Estimates, from a fitted model

For Br$_9$Ca$_3$Y, the room-temperature ML-estimated Poisson's ratio is 0.29.